formula  symmetry  theory  remark  result
Hg₂ZnO₃  Cmc2₁, No. 36  ML-DFT (PBEsol)  -  phonon-limited resistivity at 300 K 71 μΩ cm
Y(0001)/MoSSe monolayer (S side down) junction  -  ML-r²SCAN+rVV10 with HSE06 band edges  this method failed a lab check  electron barrier 0.6 eV
amorphous La49Zr31Nb15Hf5 oxide  -  ML-r2SCAN meta-GGA  a learned potential made the glass  static dielectric constant 24
Rb2(H6TeO6)(MoO4)  C2/c  ML-r2SCAN meta-GGA  -  bulk modulus 29 GPa